Surrogate-model predictions for materials that may not exist (not first-principles results).

* amorphous SiCNH (atomic ratio Si:C:N:H = 12:72:6:10, mass density 1.848 g cm⁻³): ML-r2SCAN+rVV10 (remark: a learned potential made the glass) formation energy 0.35 eV atom⁻¹
* amorphous Ta0.67W0.22Ti0.11O2.56: ML-r2SCAN with HSE06's shift (remark: a learned potential made the glass; this method failed a lab check) predicted Tauc optical gap 4.20 eV